These calculated values have been blurred a little, so none is exact.

This section concerns the P<sub>Si</sub>–S<sub>C</sub> complex in 4H-SiC, whose transition level ε(3+/2+) measured from the VBM in approximate r2SCAN is 1.49 eV.
For the transition level ε(+/0) measured from the VBM for the Al<sub>Mg</sub>–Sc<sub>Mg</sub> complex in MgO (Fm-3m, #225) (remark: at or just beyond a band edge in HSE06), the approximate r2SCAN value is 6.6 eV.
Entry for the Mg<sub>Si</sub>–Mg<sub>Si</sub> complex in beta-Si<sub>3</sub>N<sub>4</sub> (remark: the host may rearrange around Mg_Si–Mg_Si(0); the host may rearrange around Mg_Si–Mg_Si(-1)): approximate PBE0 acceptor ionization energy (0/-) = about 1.31 eV.
Q: What is the approximate HSE06 transition level ε(+/0) measured from the VBM for As on Si's site next to Mg on Si's site in 4H-SiC (P63mc)? A: 0.62 eV.
